* MoS₂Cl₃ (space group P2₁/c, monoclinic), (102̄)-oriented surface: ML-r²SCAN+U+rVV10 surface energy 0.17 J/m2
* a-BiZrNbOx (Bi:Zr:Nb = 68:28:4): ML-r²SCAN (remark: a learned potential made the glass) static dielectric constant 25.9